crystal & symmetry & functional & m*$_{DOS}$ (electrons) [m_0] \\
\hline
C10H18MgCl2Br2O4 & P21/c & ML-r²SCAN+rVV10 & 5.5 \\
BaMg$_{3}$Co$_{4}$O$_{12}$ & #1 & ML-r²SCAN+U & 13.2 \\
KLiAl8C3Cl14 & R-3 & ML-r²SCAN+rVV10 & 0.95 \\
zinc hexafluorogermanate & #163 & ML-r2SCAN meta-GGA & 0.52 \\
CdV$_{3}$(AsO$_{4}$)$_{4}$ & #1 & ML-r²SCAN+U & 7.4 \\
sodium trivanadate & #11 & ML-r2SCAN meta-GGA & 5.0 \\
PdTeS$_{3}$ & #14 & ML-r²SCAN+rVV10 & 1.54 \\
Sr2HfSe2S2 & I4/mmm & ML-r²SCAN+rVV10 & 0.65 \\
C2H3ClCuN & Cc & ML-r²SCAN+rVV10 & 4.5 \\
CsKBr$_{2}$ & #129 & ML-r²SCAN+rVV10 & 0.38 \\
NaCuF$_{6}$ & #12 & ML-r2SCAN meta-GGA & 7.8 \\
Cs$_{2}$Ce$_{2}$S$_{5}$ & #64 & ML-r²SCAN+rVV10 & 16.4 \\
Bi$_{2}$ZnS$_{5}$ & #61 & ML-r2SCAN meta-GGA & 1.13 \\
NaTc12Cl25 & P-1 & ML-r²SCAN+rVV10 & 11.8 \\
CuNi$_{2}$Br$_{6}$ & #136 & ML-r²SCAN+U & 4.7 \\
Na$_{7}$VN$_{4}$ & #137 & ML-r2SCAN meta-GGA & 0.75 \\
Li$_{2}$MnGaGe$_{4}$O$_{12}$ & #15 & ML-r²SCAN+U & 4.8 \\
Na$_{2}$Ga$_{2}$GeS$_{6}$ & #9 & ML-r²SCAN+rVV10 & 0.63 \\
LaBF6 & P42/m & ML-r2SCAN meta-GGA & 45 \\
C14H10IN3O2 & P-1 & ML-r²SCAN+rVV10 & 7.3 \\
Cd$_{2}$NiTeO$_{6}$ & #24 & ML-r²SCAN+U & 0.253 \\
C$_{16}$H$_{14}$Hf$_{2}$OS & #4 & ML-r²SCAN+rVV10 & 6.6 \\
europium(II) chloride & #14 & ML-r²SCAN+rVV10 & 0.43 \\
rubidium perrhenate & #62 & ML-r2SCAN meta-GGA & 8.5 \\